Ca2ErCl7 (P21/c), (001) surface; ML-r2SCAN+rVV10 (remark: 4f levels left out); predicted electronic band gap of the surface 5.28 eV